Estimates, from a fitted model

For each compound: ML-estimated Debye temperature Θ_D [kelvin]; ML-estimated thermal conductivity [W/(m K)]; ML-estimated modulus of rigidity [gigapascals]; ML-estimated highest phonon frequency [THz]; ML-estimated formation enthalpy [eV atom⁻¹]
ordered InSb$_{0.5}$P$_{0.5}$ (I$\bar{4}$2d): 241 7.8 27.3 9.38 -0.23
Zr$_2$Mn$_3$S$_6$: 307 2.00 33.8 10.4 -1.36
BaY$_2$NiS$_5$ (Immm): 290 1.35 36.1 11.8 -1.97
LaNiAl$_2$: 342 19.1 41.3 10.2 -0.58
NiSn$_2$ (Pnnm): 247 48.8 37.9 5.89 -0.24
YVBi (F$\bar{4}$3m): 224 4.01 36.4 6.63 -0.54
Ti3Al0.2Sb0.8: 302 4.71 54 10.5 -0.46
LaInNi2: 233 18.3 29.0 6.25 -0.39
Nb4Te8Cl2: 175 1.42 23.3 9.05 -0.67
Li3Sc3W8O30: 375 2.82 47.9 28.5 -2.58
Cs2Mn2Cd3Te6: 129 0.64 9.4 5.88 -0.73
YbAgCr$_4$: 304 5.2 48.5 8.64 0.06
EuPd$_3$B$_{0.3168}$Si$_{0.0032}$: 224 16.2 41.6 9.04 -0.67
Ba$_{0.92}$Ni$_4$Sb$_{3.7}$Sn$_{8.3}$: 259 19.5 39.9 6.13 -0.33
ReNi: 419 55 138 6.55 -0.04
Tl$_3$Ga$_3$Sn$_2$P$_4$S$_{18}$: 206 0.72 13.5 17.6 -0.55
Sr$_2$MgCu$_4$O$_8$ (Cmmm): 392 2.87 48.1 19.7 -1.75
Ru$_2$Mo$_3$Se: 321 5.8 70 8.82 -0.11
PrW$_2$Si$_2$C: 374 14.6 103 18.6 -0.43
NaAl$_{0.98}$Ga$_{0.02}$Ge: 277 2.93 21.6 10.0 -0.28
EuBa$_2$Pb: 125 0.77 11.4 2.90 -0.58
Ta$_2$Si$_{1.15}$V$_{2.85}$: 393 14.4 99 12.2 -0.39
Ag$_4$Sb$_2$S$_7$: 165 0.386 10.3 11.2 -0.18
Ru$_{0.59}$Rh$_{0.41}$: 502 89 155 7.54 0.01
Fe15Ir2Se15 (Pm-3m): 246 1.81 31.2 8.18 -0.35
BOsSe$_2$: 254 12.6 48.9 18.9 -0.29
FRuSi: 487 8.4 82 16.7 -1.41
ErPt$_5$: 266 25.6 85 7.12 -0.58
AsWO: 307 6.2 66 17.2 -0.94
Ti0.95Ta0.05: 355 15.6 42.9 7.56 -0.01
Mn$_5$SnGa$_2$: 342 7.0 54 7.86 -0.16
RbSb$_2$CuSe$_4$: 174 0.65 13.2 6.74 -0.49